{"compound": "hexagonal BaPtTe", "space_group": "P6_3/mmc", "method": "ML-r²SCAN+rVV10", "bulk modulus B0 [GPa]": 66}
{"compound": "trigonal GeAs4Se7", "space_group": "P-3m1", "method": "ML-r²SCAN and r²SCAN+rVV10", "static k value": 204}
{"compound": "cubic Y2SiAsPO9", "space_group": "F-43m", "method": "ML-DFT-r2SCAN", "remark": "without LO-TO splitting", "highest phonon wavenumber at q = 0 (without LO–TO splitting) [cm⁻¹]": 1070}
{"compound": "melt-quenched amorphous Si0.48C0.48O0.04 (2.772 g/cc)", "method": "ML-r²SCAN+rVV10", "remark": "a learned potential made the glass", "energy of formation [eV/atom]": 0.0}
{"compound": "tetragonal LaSn5", "space_group": "P4/mmm", "system": "(104) surface plane", "method": "ML-RPBE", "E_ads(O) from RPBE [eV]": -0.3}
{"compound": "melt-quenched amorphous Ba0.13Te0.77S0.1", "method": "ML-r²SCAN with HSE06's shift", "remark": "a learned potential made the glass; this method failed a lab check", "predicted Tauc band gap [eV]": 0.8}
{"compound": "monoclinic WZr2C2", "space_group": "C2/c", "system": "(10-1) surface plane", "method": "ML-DFT-r2SCAN", "electron work function [eV]": 3.6}
{"compound": "tetragonal Ca5Ge2P3Rh5", "space_group": "I4/mmm", "system": "(001) surface plane", "method": "ML-RPBE", "ΔE_COOH* (RPBE) [eV]": -1.1}
{"compound": "monoclinic Hf2Ti2Cr9", "space_group": "Cm", "method": "ML-DFT-r2SCAN", "bulk modulus B0 [GPa]": 93}
{"compound": "orthorhombic Ca2AuSi3", "space_group": "Fmmm", "method": "ML-DFT-r2SCAN", "ΔHf [eV/atom]": -0.7}
{"compound": "Cu2As–AlGaN2(000-1) interface", "method": "ML-r²SCAN with HSE06 band edges", "remark": "this method failed a lab check", "electron barrier height [eV]": 2.8}
{"compound": "hexagonal Hf2CP", "space_group": "P6_3/mmc", "method": "ML-DFT-r2SCAN", "unscreened plasma frequency [eV]": 4.5}
{"compound": "PdMg4O5", "space_group": "C2/m", "system": "(30-1) surface", "method": "ML-r²SCAN+U", "ionization potential (IP) [eV]": 4.5}
{"compound": "hexagonal Ti3Ru3AsP2", "space_group": "P-62m", "system": "(10-11) surface plane", "method": "ML-r²SCAN+rVV10", "electron work function [eV]": 4.1}
{"compound": "Tc3Si on amorphous ZrO2", "method": "ML-DFT-r2SCAN", "remark": "a learned potential made the glass; this method failed a lab check", "effective workfunction Φ_eff [eV]": 4.2}
{"compound": "AlSb–In0.4375Al0.5625As0.1875Sb0.8125 heterointerface, pseudomorphic on GaSb(110)", "method": "ML-HSE06 with spin–orbit coupling", "remark": "this method failed a lab check", "valence-band offset (first layer minus the second layer) [eV]": -0.2}
{"compound": "orthorhombic Fr2CoS2", "space_group": "Ibam", "method": "ML-DFT-HSE06", "predicted electronic band gap [eV]": 3.1}
{"compound": "tetragonal ordered Hf0.5Zr0.5Ir3", "space_group": "P4/mmm", "method": "ML-DFT-r2SCAN", "predicted electronic band gap [eV]": 0.0}
{"compound": "cubic Hf3Ni3Ge2As", "space_group": "F-43m", "method": "ML-DFT-r2SCAN", "ΔHf [eV/atom]": -0.8}
{"compound": "tetragonal MgCoRhO4", "space_group": "P4_122", "method": "ML-DFT-r2SCAN", "high-frequency dielectric constant ε∞ (r2SCAN)": 6.7}
{"compound": "orthorhombic Cu2ZnSiBi4", "space_group": "Immm", "method": "ML-DFT-r2SCAN", "shear modulus G [GPa]": 19}
{"compound": "tetragonal ReRh3Li16Al4", "space_group": "I4mm", "method": "ML-DFT-r2SCAN", "electron-phonon resistivity at 300 K [μΩ-cm]": 29}
{"compound": "triclinic ScYSbAlO6", "space_group": "P-1", "method": "ML-DFT-HSE06", "static k value": 21}
{"compound": "Cu(111) [Fm-3m]/InPO4(001) [Cmcm] contact", "method": "ML-r²SCAN+rVV10 with HSE06 band edges", "remark": "this method failed a lab check", "electron barrier height [eV]": 2.3}
{"compound": "BaSrMg8Co6As12Ru6", "space_group": "P-1", "method": "ML-DFT-r2SCAN", "ΔHf [eV/atom]": -0.5}
{"compound": "melt-quenched amorphous Al0.53Hf0.23Ti0.15La0.09O1.69", "method": "ML-r²SCAN+rVV10", "remark": "a learned potential made the glass", "energy of formation [eV/atom]": -3.4}
{"compound": "BeO(0001)A [P6_3mc]/InVO4(001) [Cmcm]", "method": "ML-r²SCAN+rVV10 with HSE06 band edges", "valence-band offset (film minus the substrate) [eV]": -0.3}
{"compound": "Rb6BiSb", "space_group": "P-6m2", "method": "ML-r²SCAN+rVV10", "ΔHf [eV/atom]": -0.5}
{"compound": "tetragonal SrSnTe2", "space_group": "P-4", "method": "ML-HSE06+D3", "remark": "without LO-TO splitting", "highest phonon wavenumber at q = 0 (without LO–TO splitting) [cm⁻¹]": 143}
{"compound": "melt-quenched amorphous aluminum silicon oxynitride (Si/(Al+Si) = 0.29, N/(N+O) = 0.16)", "method": "ML-r²SCAN+rVV10", "remark": "a learned potential made the glass", "energy of formation [eV/atom]": -2.8}
{"compound": "Tl2CoCl4", "space_group": "P2/m", "method": "ML-DFT-HSE06", "high-frequency dielectric constant": 3.7}
{"compound": "tetragonal Y2HfSi2", "space_group": "P4/mbm", "method": "ML-DFT-r2SCAN", "predicted electronic band gap [eV]": 0.0}